Surrogate-model predictions for possibly hypothetical materials (not calculations).

InₓGa₁₋ₓAs (x = 0.4375)/Zn₀.₃₁₂₅Cd₀.₁₈₇₅Mg₀.₅Se interface, strained to Zn₀.₂₅Cd₀.₇₅Se (001) by ML-HSE06 + spin-orbit coupling (remark: this method failed a lab check) → VBO (In₀.₄₃₇₅Ga₀.₅₆₂₅As − Zn₀.₃₁₂₅Cd₀.₁₈₇₅Mg₀.₅Se) 1.28 eV